AuGaLa2Se5(111) slab (Cmc21) | ML-r²SCAN | surface energy σ 0.50 J m⁻²
Ge5Lu5O36SiY11 (P21/c) | ML-HSE | estimated electronic band gap 5.69 eV
Ag2Br8HfMg (P-1) | ML-r2SCAN+rVV10 | electron effective mass m* 1.61 m0
glassy Zn0.48Sn0.23Al0.22Ga0.07Ox | ML-r²SCAN (remark: a learned potential made the glass) | static dielectric constant 12.5
glassy Ga0.44In0.32Al0.14Zn0.1Ox | ML-r²SCAN (remark: a learned potential made the glass) | static dielectric constant 12.6
Rb3Sb2Sc (Ibam) | ML-r2SCAN+rVV10 (remark: without LO-TO splitting) | top zone-centre optical mode 239 cm^-1
glassy Ga–Si–Se–S (9 at.% Ga, 3 at.% Si, 17 at.% Se and 71 at.% S) | ML-r2SCAN+D3 (remark: a learned potential made the glass) | formation energy -0.10 eV per atom
amorphous Si43Se27Te30 | ML-r2SCAN+rVV10 (remark: a learned potential made the glass) | formation energy -0.12 eV per atom
Zr8V2SN7O (P3m1) | ML-r²SCAN | ΔHf -1.83 eV per atom
FeBi2Se4 bilayer | ML-r2SCAN+rVV10 (remark: this method failed a lab check) | energy per unit area required to separate the layers 0.303 J m⁻²
SiTaW (I4/mmm) | ML-r²SCAN | ħω_p 4.21 eV
CaAuF5 (P-1) | ML-r²SCAN | shear modulus 14.3 GPa
Pt solute in Al at 800 K | ML-r²SCAN | Gibbs free energy of grain boundary segregation -0.56 eV
As4BaNi8 (I4/m) | ML-r²SCAN | ρ(300 K) 47 μΩ-cm
YIr2 on GaN(0001) | ML-r²SCAN | interface energy E_int 1.13 J m⁻²
In7Se16Ti (Immm), neutral V_Se defect, in the selenium-rich limit | ML-r²SCAN | formation energy E_f 0.11 eV
CCs4I3 (R-3m) | ML-r²SCAN | electronic part of the relative permittivity (εel) 2.85
P2O3 (P21/c) | ML-r2SCAN+D4 | static k value 5.43
InGa2P3 (Cc), Mg on In's site | an ML model of the study of a defect (r2SCAN+rVV10, against HSE06's band edges) (remark: further charges may be stable) | defect formation energy (DFE) with EF at the center of the band gap, under defect-favoring growth conditions 0.23 eV
CaPd4S (F-43m) | ML-r²SCAN | ΔHf -0.51 eV per atom
AgGaLu4Se8Te2Zn2(010) slab (Cm), from the bulk band edges | ML-r2SCAN+rVV10 | ionization potential (IP) 5.27 eV
ZnC4H2O4·2H2O (Cc) | ML-r2SCAN+rVV10 | electron effective mass m* 5.3 m0
H6MnTl3 (P21/c) | ML-r2SCAN+U+rVV10 | ΔHf 0.05 eV per atom
Ce3HfN2O10Pr2Si (P-1), at 300 kelvin | ML-r²SCAN | kL (no isotope scattering) 2.39 W m⁻¹ K⁻¹
Al4O6S36Ti9Y12 (R-3m) | ML-r²SCAN | static k value 24.2
interface of Al0.125Ga0.875Sb with In0.125Al0.875As0.625Sb0.375, strained to GaAs (001) | ML-HSE06+SOC (remark: this method failed a lab check) | Ev(Al0.125Ga0.875Sb) - Ev(In0.125Al0.875As0.625Sb0.375) 0.91 eV
NiTh2S4 (Fdd2), (100) surface | an ML model of the study of adsorption in HSE06+D4 (starting from r2SCAN's structures) | ΔE_ads(CO) at the HSE06-D4 level -1.39 eV
Al2GaTa3(103) slab (Pmmm) | ML-r²SCAN | electron work function 4.38 eV
glassy Ge–As–Sb (28 at.% Ge, 42 at.% As and 30 at.% Sb) | an ML model of a learned potential | mass per unit volume 5.30 g/cm^3
Mo2O4Zn(001) slab (Ima2) | an ML model of the study of adsorption in HSE06 (starting from r2SCAN's structures) | hybrid-DFT (HSE06) adsorption energy for *N -0.13 eV
HfN36W17Zn18(10-11) slab (P-6m2) | ML-r²SCAN | surface energy σ 2.20 J m⁻²
In4Mg2Nb (I4/mmm) | ML-r²SCAN | shear modulus 32.6 GPa